Machine-learning estimates, not calculations

* bixbyite Y2O3, nearest-neighbor pair of In replacing an Y atom and a C atom occupying an O site: ML-estimated HSE06 (remark: shallow levels aren't counted) 0/-1 ionization level above the VBM 3.33 eV
* InGaZnO4 [P2/m], nearest-neighbour configuration of Fe at an interstitial site and Zr substituting for Ga, an ordered alloy: surrogate HSE06 (remark: shallow levels aren't counted) (+3/+2) level measured from the valence band maximum 1.32 eV